Within ML-r2SCAN, TmCrW2O8 [P2/c] is found to have a B/G of 2.51.
LuHf3Al3Cu4Se7S4 [R3m, No. 160] was studied in ML-r²SCAN with spin–orbit coupling, where its VB spin-splitting coefficient α equals 0.1084 eV Å.
Within ML-r²SCAN+rVV10, I41md TaP(001) on Pm-3m SrTl(111) is found to have a Φ(TaP) − Φ(SrTl) of 1.06 eV.
Li4Ni3Zr3O7(TeO6)(TeO3) [Cm, No. 8] was studied in ML-r²SCAN+U, where its cell volume per atom equals 11.3 Å^3/atom.
Within ML-r²SCAN+U, MgMn2Ge3BO11 [Pc, No. 7] is found to have an electron mass parallel to the c-axis of 0.84 m0.
MgMn9Ga6Si9Ge6 [I4mm, No. 107] was studied in ML-r2SCAN, where its bare intraband plasma frequency ħω_p equals 1.98 eV.
Within ML-HSE06, CuCrMo2O8 [P-1, No. 2] is found to have an electronic zero-frequency reflectivity R(0) of 0.150.
Within ML-r²SCAN+rVV10, CuNbSbO7 [P21, No. 4] is found to have a largest atom-resolved magnetic moment of 0.67 μB.
elpasolite Cs2NaBiBr6 was studied in ML-DD-r²SCANH with spin-orbit coupling, where its offset of the lowest direct gap above the band gap computed with DD-r²SCANH equals 0.144 eV.
Within ML-r2SCAN, CaAs2Pd9 [I41/amd, No. 141] is found to have an optical dielectric constant (imaginary part, 633 nm) of 20.0.
Within ML-r2SCAN, Dy2Al11Ni6Sn [Cmmm, No. 65] is found to have a DOS(EF) of 0.326 per eV per atom.
Sr8Mn3N8 [C2/m, No. 12] was studied in ML-r2SCAN, where its figure of merit ρ0λ equals 86 ×10⁻¹⁶ Ω m².
Within ML-r2SCAN, Zn2InAs2 [P-3m1, No. 164] is found to have a Poisson coefficient of 0.331.
olivine LiCoAsO4 was studied in ML-r²SCAN+rVV10, where its hydrostatic pressure coefficient of the energy gap equals -8 meV/GPa.
Mo2NiP2 [P-1, No. 2] was studied in ML-r2SCAN, where its plasma frequency along the direction where it is lowest equals 2.19 eV.
Within ML-r²SCAN with spin–orbit coupling, BaSrSn2N4 [P2/m] is found to have a r2SCAN-calculated gap including spin-orbit effects of 1.02 eV.
Within ML-r2SCAN, WFe2Rh5 [I4/mmm, No. 139] is found to have a C66 of 159.7 GPa.
Within ML-r2SCAN, Bi2BaPtO6 [P21/c] is found to have a density-of-states mass md* for holes of 3.43 m0.
Within ML-r2SCAN, La2Pd4AlGe3 [P-4m2, No. 115] is found to have a C13 of 103 GPa.
a film of fcc Cu (100) on cubic CdF2 (111), coincidence cell 2 was studied in ML-r²SCAN+rVV10 with HSE06 band edges (remark: this method failed a lab check), where its p-type SBH equals 4.81 eV.
Fm-3m BaS(100) on F-43m HoAuSn(110) was studied in ML-r²SCAN+rVV10, where its shortest interatomic distance across the interface equals 2.69 angstrom.
Within ML-r²SCAN with HSE06 band edges, tantalum at the oxygen position in MgCa3O4 [C2/m, No. 12] (at the chemical potential limit most favorable to the defect) (remark: further charges may be stable) is found to have an energy of formation for net charge 0 with the electron chemical potential at the VBM of 4.86 eV.
Zr2Rh3Ga9 [Cmcm] was studied in ML-r2SCAN, where its B/G equals 1.87.
Within ML-r2SCAN, Sr3Sc3Ge3Pd16 [Fmmm] is found to have a reflectance at 550 nm of 53.3 %.